Predictions of a model fitted to DFT for possibly hypothetical materials

ML-DFT-r2SCAN run on Ni2MgLaSi2 in P-3m1 finished: plasma energy = 4.64 eV
an ML model of a dielectric-dependent hybrid with spin–orbit coupling run on PbTiO3/KNbO3, coherently strained to (001)-oriented SrHf0.75Sn0.25O3 (remark: this method failed a lab check) finished: valence band offset ΔE_v (positive if lower in KNbO3) = 0.76 eV